Approximate values from a learned model for real and hypothetical materials.

Task: estimate the ML-r²SCAN+rVV10 result for amorphous SiO2-La2O3-Al2O3 (molar ratio 87.6:7.3:5.1) (remark: a learned potential made the glass).
Answer: energy of formation ΔEf -3.1 eV/atom

Q: What does ML-r²SCAN+rVV10 give for amorphous Al2O3–HfO2–Lu2O3 (43.9 mol% Al2O3, 48.5 mol% HfO2, 7.6 mol% Lu2O3) (remark: a learned potential made the glass)?
A: The energy of formation ΔEf is -3.5 eV/atom.

Task: estimate the ML-DFT (r2SCAN) result for amorphous H65Cr25Al10 (remark: a learned potential made the glass).
Answer: energy of formation ΔEf -0.1 eV/atom

Q: What does ML-DFT (r2SCAN) give for W61Cu39 glass (remark: a learned potential made the glass)?
A: The energy of formation ΔEf is 0.4 eV/atom.

Q: What does ML-r²SCAN+rVV10 give for amorphous TeO2–SiO2–Ga2O3 (69.2 mol% TeO2, 22.7 mol% SiO2, 8.1 mol% Ga2O3) (remark: a learned potential made the glass)?
A: The energy of formation ΔEf is -1.6 eV/atom.

Task: estimate the ML-r²SCAN+rVV10 result for amorphous SiO2–Ta2O5–Al2O3 (71.8 mol% SiO2, 26.3 mol% Ta2O5, 1.9 mol% Al2O3) (remark: a learned potential made the glass).
Answer: energy of formation ΔEf -3.0 eV/atom

Q: What does ML-r²SCAN+rVV10 give for amorphous Ge43Se31Ir26 (remark: a learned potential made the glass)?
A: The energy of formation ΔEf is -0.3 eV/atom.

Task: estimate the ML-DFT (r2SCAN) result for amorphous Co71Ni14P8W7 (remark: a learned potential made the glass).
Answer: energy of formation ΔEf 0.1 eV/atom

Q: What does ML-DFT (r2SCAN) give for Fe52Zr26Cr22 glass (remark: a learned potential made the glass)?
A: The energy of formation ΔEf is 0.2 eV/atom.

Q: What does ML-r²SCAN+rVV10 give for amorphous Hf66Ga34 oxide (remark: a learned potential made the glass)?
A: The energy of formation ΔEf is -3.2 eV/atom.

Q: What does ML-r²SCAN+rVV10 give for Sn67Si33 glass (remark: a learned potential made the glass)?
A: The energy of formation ΔEf is 0.2 eV/atom.

Q: What does ML-DFT (r2SCAN) give for Co68B18P14 glass (remark: a learned potential made the glass)?
A: The energy of formation ΔEf is -0.1 eV/atom.

Q: What does ML-r²SCAN+rVV10 give for amorphous Ta2O5–BaO–ZrO2–SnO2 (19.8 mol% Ta2O5, 28.7 mol% BaO, 26.3 mol% ZrO2, 25.1 mol% SnO2) (remark: a learned potential made the glass)?
A: The energy of formation ΔEf is -3.0 eV/atom.

Task: estimate the ML-r²SCAN+rVV10 result for amorphous Si0.49Hf0.27Al0.24O0.81N0.72 (remark: a learned potential made the glass).
Answer: energy of formation ΔEf -2.3 eV/atom

Task: estimate the ML-DFT (r2SCAN) result for Fe79B17Ni4 glass (remark: a learned potential made the glass).
Answer: energy of formation ΔEf 0.0 eV/atom

Q: What does ML-r²SCAN+rVV10 give for amorphous La2O3–HfO2–SiO2 (56.2 mol% La2O3, 28.1 mol% HfO2, 15.6 mol% SiO2) (remark: a learned potential made the glass)?
A: The energy of formation ΔEf is -3.7 eV/atom.

Q: What does ML-r²SCAN+rVV10 give for amorphous Ge33Te33Se19Sb15 (remark: a learned potential made the glass)?
A: The energy of formation ΔEf is 0.0 eV/atom.

Q: What does ML-r²SCAN+rVV10 give for amorphous Bi0.66Zn0.34O1.18N0.1 (remark: a learned potential made the glass)?
A: The energy of formation ΔEf is -1.2 eV/atom.

Q: What does ML-r²SCAN+rVV10 give for amorphous In2O3-SnO2-GeO2 (molar ratio 61.3:27.4:11.3) (remark: a learned potential made the glass)?
A: The energy of formation ΔEf is -1.8 eV/atom.

Q: What does ML-r²SCAN+rVV10 give for amorphous Sr0.79B0.21O0.25N0.57 (remark: a learned potential made the glass)?
A: The energy of formation ΔEf is -1.7 eV/atom.

Q: What does ML-r²SCAN+rVV10 give for amorphous Si0.85Mg0.15O1.15N0.47 (remark: a learned potential made the glass)?
A: The energy of formation ΔEf is -2.3 eV/atom.

Q: What does ML-r²SCAN+rVV10 give for amorphous In2O3–HfO2–SnO2–WO3 (24.2 mol% In2O3, 39.8 mol% HfO2, 26.1 mol% SnO2, 9.9 mol% WO3) (remark: a learned potential made the glass)?
A: The energy of formation ΔEf is -2.5 eV/atom.

Q: What does ML-DFT (r2SCAN) give for amorphous Ta48Ni40Si12 (remark: a learned potential made the glass)?
A: The energy of formation ΔEf is -0.2 eV/atom.

Task: estimate the ML-r²SCAN+rVV10 result for amorphous Ta2O5–TiO2–Bi2O3–ZrO2 (30.1 mol% Ta2O5, 42.6 mol% TiO2, 16.9 mol% Bi2O3, 10.3 mol% ZrO2) (remark: a learned potential made the glass).
Answer: energy of formation ΔEf -2.9 eV/atom